Machine-learning estimates, not calculations

| Crystal | Space group | System | Theory | Remark | Result |
|---|---|---|---|---|---|
| wurtzite GaN | P63mc | Hf_Ga-H_i complex | ML-predicted HSE06 | - | neutral-state association energy 1.92 eV |
| Hf0.5Zr0.5O2 in hafnia's polar orthorhombic form, with Hf and Zr in alternate (001) planes | - | single O interstitial next to Li substituting for Zr | ML-estimated HSE06 | shallow levels aren't counted | transition level above valence band (+1/0) 1.18 eV |
| Y3Al5O12 | - | interstitially diffusing S, q = 0, garnet | surrogate HSE06 | - | migration energy 0.92 eV |
| rutile (TiO2) | - | C on Ti's site next to Ga on Ti's site | ML-HSE06 | shallow levels aren't counted | -1/-3 level, VBM-referenced 3.18 eV |